Rough figures, taken from calculations and perturbed at random.

We consider N hopping between interstitial positions in anatase TiO2 (I4_1/amd, 1- charge state), for which the approximate r²SCAN migration barrier ΔEm in all three dimensions (upper limit) is about 2.48 eV.
Modelling N migration by the interstitial mechanism in WS2 (P63/mmc, bulk 2H, charge 0, unpaired electrons: 1) with approximate r²SCAN, one finds that the migration barrier ΔEm in all three dimensions (upper limit) is 3.09 eV.
The approximate r²SCAN functional places the migration barrier ΔEm in all three dimensions (upper limit) for the Ge–vacancy pair moving on the Zr sublattice in monoclinic ZrO2 (P2_1/c, 4- charge state) at 3.6 eV.
For Cr migration by the interstitial mechanism in ZrSiO4 (I41/amd, zircon-type, charge +3, unpaired electrons: 3), approximate r²SCAN gives the migration barrier ΔEm in all three dimensions (upper limit) as about 2.4 eV.
The value we adopt for the approximate r²SCAN migration barrier ΔEm in all three dimensions (upper limit) of Cr migration by the interstitial mechanism in YF3 (Pnma, orthorhombic, charge 0, unpaired electrons: 4) is 1.18 eV.
In this work, the activation barrier for migration along the (1 0 0) plane (upper bound) for the F–vacancy pair moving on the N sublattice in orthorhombic Si2N2O (Cmc2_1, 3+ charge state) (remark: r2SCAN's barrier changed by -0.31 eV from the smaller supercell to the larger, so it may not be converged in the cell's size; The guest and the vacancy have formal charges of one sign, so they may repel, and be kept together only by the definition; At the highest saddle the closed shell isn't the lowest electronic state) at the approximate r²SCAN level is 4.3 eV.
With exchange and correlation described by approximate r²SCAN, the migration barrier ΔEm in all three dimensions (upper limit) for the Pt–vacancy pair moving on the Ni sublattice in orthorhombic NiSi (Pnma) is about 2.56 eV.
